Estimated by a model fitted to DFT

crystal, functional, remark, interface separation energy [J/m2]
Pm-3m HoRh(110) on Pm-3m LaAlO3(110), estimated r2SCAN+rVV10, this method failed a lab check: work of separation, 1.81
triclinic HZO(001) [baddeleyite (001)] covered by hexagonal cadmium selenide (11-20), estimated r2SCAN+rVV10, -, 0.83